| Crystal | Symmetry | Functional | Result |
|---|---|---|---|
| tetragonal Zn2TiO4 | - | ML-DFT (r2SCAN) | mean linear CTE at 300 K 9 ppm/K |
| PO | #187 | ML-r2SCAN, quasi-harmonic to first order | mean linear thermal expansion coefficient at 300 K from r2SCAN 19 ppm/K |
| Au3Ga | Pm-3n | ML-r2SCAN, quasi-harmonic to first order | mean linear thermal expansion coefficient at 300 K from r2SCAN 20 ppm/K |
| Ti3Zn2O | #213 | ML-r2SCAN, quasi-harmonic to first order | mean linear thermal expansion coefficient at 300 K from r2SCAN 10 ppm/K |
| Nb5Si3Co | #193 | ML-r2SCAN, quasi-harmonic to first order | mean linear thermal expansion coefficient at 300 K from r2SCAN 7 ppm/K |
| Ni4Ge3Si | #11 | ML-DFT (r2SCAN) | mean linear CTE at 300 K 11 ppm/K |
| TiTaW2C4 | #164 | ML-DFT (r2SCAN) | mean linear CTE at 300 K 5 ppm/K |
| CdZn2Se3 | Cmc21 | ML-DFT (r2SCAN) | mean linear CTE at 300 K 7 ppm/K |
| Hf2Si | #140 | ML-DFT (r2SCAN) | mean linear CTE at 300 K 7 ppm/K |
| Ac2La6InNi3Te4 | P4/mmm | ML-r2SCAN+rVV10 | mean linear CTE at 300 K 11 ppm/K |
| NaCoSi | #129 | ML-DFT (r2SCAN) | mean linear CTE at 300 K 20 ppm/K |
| Hg3ZnSe4 | #215 | ML-r2SCAN+rVV10 | mean linear CTE at 300 K 5 ppm/K |